ML estimates for real and hypothetical materials:

Crystal; Space group; Theory; Heat of formation [eV/atom]
MgGa2Ir2; C2/m; ML-r²SCAN; -0.44
Ba2O6TaZn; Fm-3m; ML-HSE06; -2.53
FeGaPd; Pmma; ML-r²SCAN; -0.30
LaMg3O6; C2221; ML-r2SCAN+U; -2.62
CuMn2Mo; P4/mmm; ML-r²SCAN; 0.09
AlCoPdZr; F-43m; ML-r²SCAN; -0.66
LaSbTeY; R3m; ML-r2SCAN+rVV10; -1.61
AgAu2Ca2; Immm; ML-r²SCAN; -0.66